Calculated results with some random noise added

1. polar orthorhombic HfO₂ [Pca2₁], aluminum-nitrogen pair (Al_{Hf}–N_{O}): approximate HSE06 ε(+/3+) − Ev 2.12 eV